Estimates, from a fitted model

Columns: ML-estimated cell parameter a [Å]; ML-estimated highest phonon frequency [wavenumbers]; ML-estimated heat of formation [eV/atom]
KMgFeF6 [P-31c] | 6.73, 610, -3.12
NiGdAs [P6_3/mmc] | 4.095, 220, -1.09
ZnGdGe [P6/mmm] | 4.237, 250, -0.71
BaB2Ni2C [I4/mmm] | 3.777, 960, -0.29
V2ScYO8 [I4_1/amd] | 7.13, 920, -3.13
La2V1.88Sb0.02Mg [P4/mbm] | 9.47, 290, 0.05
NbAgGe [F-43m] | 6.43, 270, -0.19
Ca2.96Ho1.04Bi3 [I-43d] | 8.95, 190, -1.01
Fe3CsH6O14S2 [R-3m] | 6.41, 2500, -1.52
Sr4Sb2O [I4/mmm] | 4.945, 290, -1.72
SrNi3P2 [P6/mmm] | 5.654, 360, -0.78
Nb2As0.41S0.59C [P6_3/mmc] | 3.328, 620, -0.87
Fe4I6N12O [I-43m] | 8.90, 1400, -0.05
MnH4Ag2 [I4_1/acd] | 7.65, 1400, 0.08
Mg2MnZnO4 [Fm-3m] | 4.667, 560, -2.52
Pd0.57W0.43 [Fm-3m] | 4.072, 240, -0.05
YOI [P4/nmm] | 3.957, 530, -3.02
PdSnLi2 [F-43m] | 6.42, 390, -0.60
Ni3Ti3Ge4 [I-43d] | 8.23, 350, -0.64
FeYSi2Ge [I4/mmm] | 4.088, 420, -0.56
ScSi6Pt6 [P6/mmm] | 6.50, 440, -0.73
CdGdTa [P-62m] | 6.54, 180, -0.13
SnNi7As4Br6 [P2_13] | 8.47, 300, -0.48
CuCo2S3.87Te0.13 [Fd-3m] | 9.63, 400, -0.50
Cs3P [P63cm] | 9.30, 170, -0.38
PtSm2SrO5 [P4/mbm] | 6.96, 680, -2.96
CuMnF6 [R-3] | 5.116, 590, -2.21
Eu2AsN [R-3m] | 4.431, 400, -1.21
CaNb2Ni2O8 [I41cd] | 6.32, 860, -2.51
KCoAu3C6N5.98Br0.02 [P312] | 6.83, 2300, 0.25
NiLiAs [P4/nmm] | 3.973, 340, -0.52
CdRb2C4N4 [R-3c] | 12.89, 1900, -0.10